Rough figures, taken from calculations and perturbed at random

4H-SiC (space group P63mc), Mg replacing a Si atom next to a H atom at an interstitial site / approximate HSE06 / binding energy of the complex formed via Mg_Si(-1) + H_i(+1) → Mg_Si–H_i(0): 1.99 eV